LiGeBiO<sub>4</sub> [I-4, no. 82], ML-estimated ε_0: 13.9 (RT)